At the ML-r2SCAN meta-GGA level, ErAu deposited on In2AsP(110) shows an interfacial energy of -0.49 J m-2.
According to ML-r2SCAN with HSE06's shift, a-Si0.61Zr0.25Y0.14O1.93 (remark: a learned potential made the glass; this method failed a lab check) has a predicted E_g (Tauc) of 5.84 eV.
According to ML-HSE06 with spin-orbit coupling where it matters, over all directions, Al4 Se12 Te23 (space group P2/c) (carriers: both) has a m_e* of 0.61 mₑ.
According to ML-r2SCAN+rVV10, NaSc36As32S8 (space group R-3m) has an E_form of -1.68 eV/atom.
At the ML-r2SCAN+rVV10 with HSE06 band edges level, NiWO4(120) (P2/c)/MoSe2(0001) (P63/mmc) shows an E_v(NiWO4) - E_v(MoSe2) of -2.27 eV.
At the ML-r2SCAN with hybrid band edges level, the SiGe3/a-Sc0.7Si0.3O1.65 interface (remark: a learned potential made the glass; this method failed a lab check) shows an electron barrier height of 2.80 eV.
At the ML-r2SCAN+rVV10 level, Ge1 Na2 S3 (space group P-1) (temperature: 300) shows an isotope-pure κ_ph at T = 300 K, averaged over directions (BTE, r2SCAN) of 0.96 W/m·K.
According to ML-r2SCAN+rVV10 with HSE06 band edges, the Cu(001)–TiO2(001) (anatase structure) interface has an electron barrier height of 0.16 eV.